Estimated by a model fitted to DFT

At the estimated r2SCAN+rVV10 level, a Fm-3m Cs2PbCl6(100)/P63mc AlN(11-20) junction shows a work of separation per unit area of 0.38 J/m2.

At the estimated r2SCAN+rVV10 level, Fm-3m Ag(100) on P-3m1 La2O2Se(0001) (remark: this method failed a lab check: work of separation) shows a work of separation per unit area of 0.73 J/m2.

According to estimated r2SCAN+rVV10, a Fm-3m Co2FeGa(100)/Pm-3m SrTiO3(100) junction (remark: this method failed a lab check: work of separation) has a work of separation per unit area of 2.64 J/m2.

According to estimated r2SCAN+rVV10, a Fm-3m LaBi(100)/P42/mnm SnO2(110) junction (remark: this method failed a lab check: work of separation) has a work of separation per unit area of 1.46 J/m2.

According to estimated r2SCAN+rVV10, a P6/mmm SrPd5(10-10)/Pnma PdSi(101) junction has a work of separation per unit area of 3.55 J/m2.

At the estimated r2SCAN+rVV10 level, Pnma Fe3C(110) on C2/m TiO(001) shows a work of separation per unit area of 2.74 J/m2.

At the estimated r2SCAN+rVV10 level, P-6m2 MoP(10-10) on P63/mmc BaAgP(10-10) (remark: this method failed a lab check: work of separation) shows a work of separation per unit area of 1.1 J/m2.

According to estimated r2SCAN+rVV10, a P4/mmm MnIr(112)/P-3m1 BaMg2As2(0001) junction (remark: this method failed a lab check: work of separation) has a work of separation per unit area of 2.27 J/m2.